Calculated results with some random noise added

Formula, System, Functional, Transition level above valence band (+1/0) [eV]
Si (silicon), Bi–S complex (BiSi–SSi), approximate HSE06, 1.74